Estimates for ideal, clean interfaces

Compound & Functional & Remark & Work of separation [J/m²] \\
\hline
film of cubic HfO$_{2}$(110) on Ge(110) & ML-r²SCAN+rVV10 & - & 1.17 \\
film of CsF(100) on TiS$_{2}$(0001) & ML-r²SCAN+rVV10 & - & 0.29 \\
C2/c Cu6Sn5(100) on Fm-3m Rh(111) & ML-r²SCAN+rVV10 & - & 3.23 \\
Ce(001) on TiSi(210) (FeB structure) & ML-r²SCAN+rVV10 & this method has passed no lab check, and failed one on pairs that react & 2.37 \\
film of Ni$_{3}$Se$_{2}$(10$\bar{1}$1) on LaCuO$_{2}$(01$\bar{1}$2) & ML-r²SCAN+rVV10 & this method failed a lab check: work of separation & 0.74 \\
film of CsAu(110) on Cu$_{2}$CdGeTe$_{4}$(110) & ML-r²SCAN+rVV10 & - & 0.73 \\
film of TaN(11$\bar{2}$0) [P$\bar{6}$2m] on CuAu(110) & ML-r²SCAN+rVV10 & - & 1.62 \\
film of ThNi$_{2}$(10$\bar{1}$1) on Ti$_{2}$O$_{3}$(11$\bar{2}$0) & ML-r²SCAN+rVV10 & - & 2.06 \\
film of PtSe$_{2}$(0001) on β-W(111) & ML-r²SCAN+rVV10 & - & 2.6 \\
film of Cu$_{3}$Al(021) on AgGaS$_{2}$(110) & ML-r²SCAN+rVV10 & this method failed a lab check: work of separation & 1.52 \\
P63/mmc GaSe(0001) on Fm-3m KBr(110) & ML-r²SCAN+rVV10 & - & 0.2 \\
film of VB$_{2}$(10$\bar{1}$2) on TiAl(001) & ML-r²SCAN+rVV10 & - & 5.59 \\
Cmc21 MoP2(010) on C2/m CuAl(10-1) & ML-r²SCAN+rVV10 & - & 1.81 \\
I41/a CaZnF4(112) on P-3m1 Ho2O2Se(0001) & ML-r²SCAN+rVV10 & - & 1.38 \\
film of BeSiN$_{2}$(010) on tetragonal HfO$_{2}$(100) & ML-r²SCAN+rVV10 & - & 1.99 \\
P63/mmc Mo2GaC(0001) on P63/m Si3N4(10-10) & ML-r²SCAN+rVV10 & this method failed a lab check: work of separation & 3.77 \\
film of VTc(111) on AlO$_{2}$H(100) & ML-r²SCAN+rVV10 & this method failed a lab check: work of separation & 0.82 \\
film of YPt$_{2}$(100) on SrN$_{2}$O$_{6}$(100) & ML-r²SCAN+rVV10 & this method failed a lab check: work of separation & 0.98 \\
Ru(0001) on top of rutile-type SiO$_{2}$(110) & ML-r²SCAN+rVV10 & this method failed a lab check: a work of adhesion's change between two substrates & 1.18 \\
K(110) on top of SrMoO$_{4}$(001) & ML-r²SCAN+rVV10 & this method failed a lab check: a work of adhesion's change between two substrates & 0.52 \\
film of VN(100) on TaRu(111) & ML-r²SCAN+rVV10 & - & 3.27 \\
Pm-3m NbRh3(100) on P4/mbm V3B2(110) & ML-r²SCAN+rVV10 & - & 5.46 \\
Be(0001) on Zr-ended Zr2SnC(0001) (211 MAX structure) & ML-r²SCAN+rVV10 & this method has passed no lab check, and failed one on pairs that react & 3.84 \\
La(111) on top of NbC(110) & ML-r²SCAN+rVV10 & this method has passed no lab check, and failed one on pairs that react & 3.84 \\
Cu$_{3}$Au(111) on top of TiB(210) & ML-r²SCAN+rVV10 & this method has passed no lab check, and failed one on pairs that react & 3.49 \\
Fd-3m LuIr2(100) on Pnma NiSi(001) & ML-r²SCAN+rVV10 & - & 4.59 \\
film of Ti$_{3}$AlC(111) on Cu$_{2}$O(111) & ML-r²SCAN+rVV10 & this method failed a lab check: work of separation & 4.4 \\
film of InGaSb$_{2}$(100) [zincblende (110)] on AgCd$_{2}$GaS$_{4}$(100) & ML-r²SCAN+rVV10 & - & 0.55 \\
film of V$_{3}$Ge(100) on Co$_{2}$AlSi$_{2}$(11$\bar{2}$0) & ML-r²SCAN+rVV10 & - & 3.49 \\
film of Nb$_{2}$Se$_{3}$(10$\bar{1}$) on V$_{2}$GaC(0001) & ML-r²SCAN+rVV10 & - & 2.52 \\
film of Ni$_{3}$Sn$_{4}$(001) on NiMnSb(110) & ML-r²SCAN+rVV10 & - & 2.17 \\
I4/mcm TlInTe2(211) on Fm-3m PbSe(100) & ML-r²SCAN+rVV10 & - & 0.41 \\